formula; method; remark; work of separation [J/m²]
gold(001) in contact with B-terminated hafnium diboride (0001) (aluminium diboride type); ML-r2SCAN+rVV10; this method failed a lab check; 3.01
Ir(111) on HfC(001) (rock salt structure); ML-r2SCAN+rVV10; this method failed a lab check; 3.53
aluminum(111) in contact with carbon(110) (diamond structure); ML-r2SCAN+rVV10; this method failed a lab check; 3.85
barium(110) in contact with Sr-terminated strontium zirconate (010) (orthorhombic perovskite type); ML-r2SCAN+rVV10; this method failed a lab check; 0.87